PbVO3(OH) [P-1, No. 2]
functional: ML-r2SCAN+rVV10 and HSE06
frequency of the strongest IR mode: 1640 cm^-1